Neural-network predictions (not first-principles results):

ML-r2SCAN gives Co$_3$Ta$_2$Zn (space group P6$_3$/mmc, hexagonal) a reflectivity for light of wavelength 450 nm of 57.0 %.
ML-r2SCAN gives LiN$_7$P$_4$ (space group C2/c, monoclinic) a max. polar LO freq. of 1402 cm^-1.